NaCu3Cl7 (#15); ML-r²SCAN and HSE06; electronic permittivity 3.42
Hf2SnC (#194); ML-r2SCAN meta-GGA; phonon-limited resistivity at 300 K 14.9 μΩ cm
monolayer WS2 on NbN(100); ML-r²SCAN+rVV10 with HSE06 band edges (remark: this method failed a lab check); electron barrier 0.24 eV
amorphous Hf0.48Y0.39Al0.13O1.16N0.387; ML-r²SCAN+rVV10 (remark: a learned potential made the glass); Young's modulus 134 GPa
Ti2CaSbSi (#129); ML-r2SCAN meta-GGA; bulk modulus 77 GPa
amorphous Ti0.47Si0.45Al0.08O1.354N0.404; an ML model of a learned potential; density 3.29 g/cm³
amorphous Si0.5Al0.35Sr0.15O1.436N0.16; ML-r²SCAN+rVV10 (remark: a learned potential made the glass); Young's modulus 90 GPa
InAlAs2 (110) contacted by TiNi; ML-r²SCAN with HSE06 band edges (remark: this method failed a lab check); electron barrier 0.34 eV
amorphous Sb24Ge37S39; an ML model of a learned potential; density 4.29 g/cm³
amorphous Zn56Ge20Ga14In10 oxide; ML-r²SCAN+rVV10 (remark: a learned potential made the glass); density 5.38 g/cm³
Pd29Al5P5(0 0 1) surface (#47); ML-r2SCAN meta-GGA; work function 4.89 eV
Li5NbO5 (C2/m), interstitial O; ML-r²SCAN with HSE06 band edges (remark: further charges may be stable); transition level above valence band (0/-1) 2.06 eV